1. CaScAl3 (Cmcm): ML-DFT-r2SCAN plasma energy 3.43 eV